Estimates for ideal, clean interfaces

formula & method & remark & ideal work of separation [J m⁻²] \\
\hline
cubic CoSi(111) on C15 YRh$_{2}$(111) & ML-r²SCAN+rVV10 & - & 3.91 \\
tetragonal CuInSe$_{2}$(110) on cubic CuBr(110) & ML-r²SCAN+rVV10 & - & 0.67 \\
cubic LaPd$_{3}$(111) on rhombohedral CaPtF$_{6}$(01-12) & ML-r²SCAN+rVV10 & this method failed a lab check: work of separation & 2.04 \\
tetragonal WB(001) on B2 TbMg(110) & ML-r²SCAN+rVV10 & - & 3.18 \\